compound & theory & remark & mean coordination \\
\hline
amorphous GaSeS (atomic ratio Ga:Se:S = 20:52:28) & ML-r²SCAN+rVV10 & a learned potential made the glass & 2.6 \\